Task: estimate the ML-r²SCAN result for the (201) surface plane of GaFe₂Zr₂ (P4/mbm, tetragonal).
Answer: work function φ 4.0 eV

Task: estimate the ML-HSE06 with spin–orbit coupling result for In0.125Ga0.875As/Al0.875Ga0.125As0.25P0.75 on InP(001) (remark: this method failed a lab check).
Answer: valence band lineup (In₀.₁₂₅Ga₀.₈₇₅As measured from Al₀.₈₇₅Ga₀.₁₂₅As₀.₂₅P₀.₇₅) 0.6 eV

Q: What does ML-r2SCAN+rVV10 give for the (111) surface plane of GaCuEr₂ (Fm-3m, cubic)?
A: The work function φ is 3.1 eV.

Q: What does ML-r²SCAN give for YSb on c-BN(001)?
A: The interfacial energy is 3.5 J/m².